Bi2O5Th in C2/m, monoclinic was studied in ML-r²SCAN+U and HSE06, where its highest polar longitudinal frequency equals 634 cm-1.
germanium carbide in F-43m, cubic was studied in ML-r2SCAN, where its highest polar longitudinal frequency equals 774 cm-1.
KNbTe2 in P-6m2, hexagonal was studied in ML-r2SCAN, where its highest polar longitudinal frequency equals 242 cm-1.
Within ML-r2SCAN, FK5La4O16Ti4 in I-4, tetragonal is found to have a highest polar longitudinal frequency of 851 cm-1.
Within ML-r²SCAN and r²SCAN+rVV10, ordered AlSb0.5P0.5 in Pbca, orthorhombic is found to have a highest polar longitudinal frequency of 447 cm-1.
InSeF5 in Cc was studied in ML-r2SCAN, where its highest polar longitudinal frequency equals 647 cm-1.
Within ML-r2SCAN, Ba2CaFe2O6 in Cc, monoclinic is found to have a highest polar longitudinal frequency of 726 cm-1.
Ba4ZrO6 in R-3c was studied in ML-r²SCAN and HSE06, where its highest polar longitudinal frequency equals 550 cm-1.